Estimated by a model fitted to DFT

Q: What does ML-r2SCAN+rVV10 give for MoP(10-11) (P-6m2)/TaO₂(100) (P4₂/mnm)?
A: The work of interfacial separation is 1.8 J/m^2.

Q: What does ML-r2SCAN+rVV10 give for Cmcm Hf3AlN(021) on Cmcm CrB(010)?
A: The work of interfacial separation is 5.3 J/m^2.

Task: estimate the ML-r2SCAN+rVV10 result for Pd₃Te₂(021) (Cmcm)/La(0001) (P6₃/mmc).
Answer: work of interfacial separation 3 J/m^2

Task: estimate the ML-r2SCAN+rVV10 result for SnO₂(110) (P4₂/mnm)/AgAlTe₂(101) (I-42d).
Answer: work of interfacial separation 1.3 J/m^2

Task: estimate the ML-r2SCAN+rVV10 result for Ag(001) deposited on LaGaO₃(010) (remark: this method failed a lab check: a work of adhesion's change between two substrates).
Answer: work of separation (WoS) 1.5 J/m^2

Q: What does ML-r2SCAN+rVV10 give for FeAs₂(010) (Pnnm)/Bi₂O₂Se(103) (I4/mmm)?
A: The work of interfacial separation is 0.6 J/m^2.

Task: estimate the ML-r2SCAN+rVV10 result for Nb₃S₄(11-20) (P6₃/m)/Sc₂C(0001) (P-3m1).
Answer: work of interfacial separation 2.5 J/m^2

Q: What does ML-r2SCAN+rVV10 give for Fm-3m TiN(100) on Pmn21 Cu2MgSiS4(010) (remark: this method failed a lab check: work of separation)?
A: The work of interfacial separation is 0.7 J/m^2.

Task: estimate the ML-r2SCAN+rVV10 result for Cu₂HgSiTe₄(001) (I-42m)/KSnAs(10-10) (P6₃mc).
Answer: work of interfacial separation 0.6 J/m^2

Task: estimate the ML-r2SCAN+rVV10 result for P4/mmm Sr2Nb5O9(001) on P42/ncm AuBr(001) (remark: this method failed a lab check: work of separation).
Answer: work of interfacial separation 1 J/m^2

Q: What does ML-r2SCAN+rVV10 give for Ca(001) deposited on PbWO₄(101) (remark: this method failed a lab check: a work of adhesion's change between two substrates)?
A: The work of separation (WoS) is 1.2 J/m^2.

Q: What does ML-r2SCAN+rVV10 give for P-4m2 AlInP2(100) [zincblende (110)] on Pm-3m BaZrO3(100)?
A: The work of interfacial separation is 1.1 J/m^2.